## junction between Ga₀.₈₁₂₅Al₀.₁₈₇₅N and In₀.₃₁₂₅Al₀.₂₅Ga₀.₄₃₇₅N, strained to GaN (0001)
ML-HSE06 + spin-orbit coupling results
remark: this method failed a lab check
conduction-band edge of In₀.₃₁₂₅Al₀.₂₅Ga₀.₄₃₇₅N above that of Al₀.₁₈₇₅Ga₀.₈₁₂₅N: -0.77 eV

## junction between ZnSe and AlAs, strained to ZnTe (001)
ML-HSE06 + spin-orbit coupling results
remark: this method failed a lab check
conduction-band edge of AlAs above that of ZnSe: 0.20 eV